These calculated values have been blurred a little, so none is exact

| compound | space group | system | method | remark | result |
|---|---|---|---|---|---|
| 4H-SiC | - | F atom at an interstitial site beside a Cl_C substitution | approximate HSE06 | - | E(+2/+1) − E_VBM 2.64 eV |
| polar orthorhombic HfO2 | - | nitrogen in place of one oxygen atom next to titanium in place of one hafnium atom | approximate HSE06 | - | ε(+1/-1) referenced to the valence band edge 2.3 eV |
| bixbyite In2O3 | - | F on O's site next to N on O's site | approximate HSE06 | - | +1/0 level relative to the VBM 1.5 eV |
| alpha-Al2O3 | R-3c | C on Al's site next to Ga on Al's site | approximate HSE06 | C_Al–Ga_Al(-1) has rearranged away from the named sites | transition level for +1/-1 relative to the VBM 4.57 eV |
| zinc-blende GaAs | - | beryllium on the gallium site paired with the gallium vacancy | approximate HSE06 | Be_Ga–v_Ga can rearrange into a lower defect | transition level above valence band (-3/-4) 0.94 eV |
| diamond (C) | - | Si_C substitution next to a carbon interstitial | approximate HSE06 | - | energy of the 0/-2 transition above the valence band top 4.27 eV |
| wurtzite ZnO | - | vacancy on the Zn site | approximate HSE06 | - | transition level above valence band (-1/-2) 0.92 eV |
| diamond cubic Si | - | nearest-neighbour pair of the Pt-on-Si substitution and an extra Na atom between lattice sites | approximate HSE06 | - | transition level above valence band (+1/0) 0.34 eV |
| β-Ga2O3 | - | Be on Ga's site next to Zn on Ga's site | approximate HSE06 | - | location of ε(-1/-2) above the valence band edge 2.38 eV |
| hafnon, HfSiO4 | - | Al substituting for Si directly beside substitutional Al on the Si site | approximate HSE06 | the host may rearrange around Al_Si–Al_Si(+1) | (+1/0) level measured from the valence band maximum 0.23 eV |